Rough figures, taken from calculations and perturbed at random

We ran approximate HSE06 on W occupying one In site directly beside a vacant Zn site in crystalline InGaZnO4, with Ga and Zn ordered in rows and found that its location of ε(+1/0) above the valence band edge is 2.35 eV.

We ran approximate HSE06 on substitutional Ca on the Y sublattice next to a N atom occupying an O site in bixbyite Y2O3 and found that its +1/-1 thermodynamic level (from VBM) is 2.16 eV.

When a carbon atom occupying an oxygen site next to a titanium atom occupying an aluminum site in alpha-Al2O3 (space group R-3c) is calculated with approximate HSE06, the position of the +1/0 level above the VBM is 2.16 eV.

When the N_O-Sr_Hf complex in Hf0.5Zr0.5O2 in hafnia's polar orthorhombic form, with Hf and Zr in alternate (001) planes is calculated with approximate HSE06, the ε(+2/+1) referenced to the valence band edge is 1.47 eV.

When a complex of the Ge_Al substitutional defect and Ge at a site normally held by Al at nearest-neighbour separation in wurtzite AlN is calculated with approximate HSE06, the energy of the +2/0 transition above the valence band top is 4.16 eV.

We ran approximate HSE06 on N at a S site in bulk 2H-MoS2 and found that its ε(0/-1) above the valence band maximum is -0.09 eV.

When a complex of N replacing an O atom and a vacancy on the O site in rhombohedral LaAlO3 (space group R-3c) is calculated with approximate HSE06, the transition level above valence band (+1/0) is 3.42 eV.

We ran approximate HSE06 on nitrogen on the oxygen site next to a silicon atom occupying a hafnium site in monoclinic HfO2 (space group P21/c) and found that its ε(+3/+2) referenced to the valence band edge is 2.24 eV.

We ran approximate HSE06 on silicon substituting for gallium paired with a vacancy on the arsenic site in zinc-blende GaAs (space group F-43m) (remark: Si_Ga–v_As can rearrange into a lower defect) and found that its +2/0 charge-state transition energy above the VBM is 1.27 eV.

When Si vacancy in ZrSiO4 (space group I41/amd) is calculated with approximate HSE06 (remark: the host may rearrange around v_Si(-1); v_Si can rearrange into a lower defect), the -1/-4 ionization level above the VBM is 3 eV.

When the Cl_C-H_i complex in 4H-SiC (space group P63mc) is calculated with approximate HSE06 (remark: Cl_C–H_i(+4) may not be converged), the energy of the +4/+2 transition above the valence band top is -0.46 eV.

When F substituting for O paired with an O vacancy in rutile GeO2 is calculated with approximate HSE06, the transition level above valence band (+1/0) is 3.46 eV.

We ran approximate HSE06 on the 1NN complex of Nb occupying one Zr site with the C_O substitutional defect in monoclinic ZrO2 (space group P21/c) (remark: C_O–Nb_Zr(+7) may not be converged; the host may rearrange around C_O–Nb_Zr(+5); C_O–Nb_Zr(+5) may not be converged) and found that its +7/+5 level relative to the VBM is 2.15 eV.

We ran approximate HSE06 on an extra, interstitial N atom in Si-I and found that its ε(+1/0) above the valence band maximum is 0.78 eV.

We ran approximate HSE06 on In at a Ga site paired with a N vacancy in wurtzite GaN and found that its ε(+2/+1) above the valence band maximum is -0.37 eV.

When substitutional Li on the Ga sublattice in beta-Ga2O3 (space group C2/m) is calculated with approximate HSE06, the transition level above valence band (+1/0) is 1.07 eV.

When Ga replacing an In atom paired with a Zn atom occupying an In site in bixbyite In2O3 (space group Ia-3) is calculated with approximate HSE06, the (0/-1) level measured from the valence band maximum is 1.41 eV.